# Estimates from a network trained on simulations for materials that may not exist (not first-principles results)

[ML-DFT (r2SCAN)] melt-quenched amorphous W56N24Ni20 (remark: a learned potential made the glass): density ρ = 15.29 g/cc
[ML-r2SCAN+rVV10] Ag4Ba3Sr3Te8 [C2/m]: rigidity modulus = 18.6 GPa
[ML-DFT (r2SCAN)] BaBi4O15Ti4 [Cc]: optical dielectric constant = 6.00
[ML-r2SCAN+rVV10] BaGe4Te5 [I4/mmm], (100) surface, from the bulk band edges: valence band maximum below the vacuum level = 4.06 eV
[ML-r2SCAN+rVV10] monoclinic YTaO4(001) covered by cubic Pb(100) (remark: this method failed a lab check): W_sep = 0.39 J/m2
[ML-r2SCAN+U] O24P6TeV5 [P1]: bulk modulus K = 109 GPa
[ML-DFT (r2SCAN)] Cr8GaMg3S16 [R3m], 300 K: isotopically pure lattice thermal conductivity = 14.2 W/m-K
[an ML model of the study of a defect (r2SCAN+rVV10, against HSE06's band edges)] HgSe4Zn3 [Pmn2_1], substitutional Ag impurity at the Zn site (AgZn) (remark: further charges may be stable): mid-gap defect formation energy in the most favourable chemical-potential limit = 0.38 eV
[ML-hybrid DFT (HSE06)] Co2F6Ra [P-31m]: estimated VBM–CBM gap = 4.88 eV
[an ML model of a learned potential] melt-quenched amorphous Ta2O5-doped SiO2 (3.6 mol% Ta2O5): density ρ = 2.53 g/cc
[ML-hybrid DFT (HSE06)] hexagonal InO3Y [P6_3cm], Y vacancy (VY) (remark: further charges may be stable): (0/+1) defect level above the top of the valence band = 1.25 eV
[ML-r2SCAN+rVV10] NaW2O4Br5 [P1]: bulk modulus K = 23.3 GPa